According to ML-HSE06, Sc6Zr2O in C2/m has an estimated band gap of 0.00 eV. According to ML-r²SCAN with HSE06 band edges, MgPd on a BAs(001) substrate (remark: this method failed a lab check) has an electron barrier of 1.40 eV. According to ML-r2SCAN, cubic AlH6NaRb2 in No. 225 has a mean electron effective mass of 0.39 electron masses. According to ML-r2SCAN, tetragonal Li2S2Zn in No. 137 (remark: without LO-TO splitting) has a highest zone-center phonon frequency of 434 cm⁻¹. At the ML-r2SCAN level, a Ni3La gate on a-ZrO2, interfacial oxygen 7 nm⁻² (remark: a learned potential made the glass; this method failed a lab check) shows an effective work function of 3.89 eV. According to ML-HSE06, monoclinic BaO24Sb6Th4 in No. 5 has an estimated band gap of 4.38 eV. According to ML-r2SCAN, trigonal MnTe2Ti in No. 164 has an estimated band gap of 0.00 eV. According to ML-r²SCAN with HSE06 band edges, the point defect H_i in trigonal Pt2Se3Tl in No. 164 (under the most favorable growth conditions for the defect) (remark: further charges may be stable) has a formation energy with Fermi level in mid gap of 1.52 eV. At the ML-r²SCAN+rVV10 level, monoclinic CdHgMg2Te4 in No. 8 shows an estimated band gap of 1.33 eV. At the ML-r2SCAN level, WOs2Ir in Cmcm shows a bulk modulus of 367 GPa. According to ML-r2SCAN, amorphous SiO2/HfO2 with a mixed-oxide dipole layer (75% Be, 25% Ce) (remark: a learned potential made the glass; this method failed a lab check; the HfO2 is largely crystalline) has a threshold shift of -0.150 V. At the ML-r2SCAN level, tetragonal Al5MgTi4 in No. 87 shows an estimated band gap of 0.00 eV. At the ML-r²SCAN+rVV10 level, a film of SrTiO3(100) (Pm-3m) on GaP(110) (F-43m) (remark: this method failed a lab check) shows a work of separation of 0.74 J/m². At the ML-HSE06 level, orthorhombic Al2Ba4Mg3Mn2O12 in No. 36 shows an estimated band gap of 3.43 eV. According to ML-r2SCAN, tetragonal GaLiNi2(105) surface in No. 139 has a work function of 3.78 eV. According to ML-r²SCAN with HSE06 band edges, ZrCu5 on AlGaN2(000-1) (remark: this method failed a lab check) has an electron barrier of 1.95 eV. At the ML-r²SCAN with HSE06 band edges level, the point defect S_N in monoclinic N3Sr2V in No. 15 (under the most favorable growth conditions for the defect) (remark: further charges may be stable) shows a formation energy with Fermi level in mid gap of 1.24 eV. At the ML-r2SCAN level, orthorhombic InO8RuSr4(010) surface in No. 65 (from the bulk band edges) shows an ionization potential of 3.82 eV. According to ML-r2SCAN, a dilute Sn dopant in body-centered tetragonal indium has a heat of solution from its element of 0.41 eV. According to ML-r²SCAN+rVV10 with HSE06 band edges, Rh(001) on LaPO4(001) (monazite structure) has an electron barrier of 3.69 eV. At the ML-r2SCAN level, the (10-10) surface of DyCu2P2 in P-3m1 shows a surface energy of 1.10 J/m². At the ML-r2SCAN level, MgSm2In2O7 in Cm (remark: 4f levels left out) shows an estimated band gap of 3.07 eV. At the ML-r²SCAN+rVV10 level, trigonal Mn3S4Te2 in No. 156 shows a bulk modulus of 33.4 GPa. According to ML-r2SCAN, monoclinic B6O18Sr7Ti in No. 12 has a shear modulus of 38.6 GPa.